Output of a DFT surrogate for materials that may not exist (not first-principles results).

Within ML-r2SCAN, CaZnSn2 (P21/m, no. 11) is found to have a reflection dip wavelength λ_dip of 567 nm.
TiNb14In (P4/mmm, no. 123) was studied in ML-r2SCAN, where its transverse acoustic velocity equals 2.04 km/s.
Within ML-r2SCAN, Ta2Sb8O7 (P4/mmm, no. 123) is found to have a density of states at the Fermi energy of 0.204 per eV per atom.
Sr3Mg3SiAu (Cmcm, no. 63) was studied in ML-r2SCAN, where its max. plasma freq. equals 3.54 eV.